{"formula": "CsInNpCl6", "sg": "P312", "xc": "ML-r2SCAN+rVV10", "mh [m₀]": 6.4}
{"formula": "CdGeVO5", "sg": "#15", "xc": "ML-r2SCAN+U", "mh [m₀]": 4.7}
{"formula": "NiTaSbO6", "sg": "C2/c", "xc": "ML-r2SCAN", "mh [m₀]": 4.3}
{"formula": "CuAlBaSe4", "sg": "Pna21", "xc": "ML-r2SCAN", "mh [m₀]": 1.72}